Q: What does ML-r2SCAN with HSE06 band edges give for Mg on Cu's site in Cu2HfTe2Se in C2/m (remark: further charges may be stable)?
A: The E(+/0) - E_VBM is 0.75 eV.

Task: estimate the ML-hybrid DFT (HSE06) result for the point defect Tiᵢ in Hf7 O16 Ti1 in P1̄, triclinic (remark: further charges may be stable).
Answer: E(+/0) - E_VBM 4.08 eV